# A fitted model's guesses

compound  space group  case  theory  remark  result
HfSnO$_{4}$  Cmmm  O-site Cl  ML-HSE06  further charges may be stable  transition level above valence band (+1/0) 4.04 eV
Ge/Si$_{0.3125}$Ge$_{0.6875}$ on Si$_{0.625}$Ge$_{0.375}$(001)  -  -  ML-HSE06+SOC  this method failed a lab check  hole barrier from the first layer into the second 0.33 eV